- Al0.9Bi0.1O1.5 glass: ML-r2SCAN with HSE06's shift (remark: a learned potential made the glass; this method failed a lab check) predicted E_g (Tauc) 4.71 eV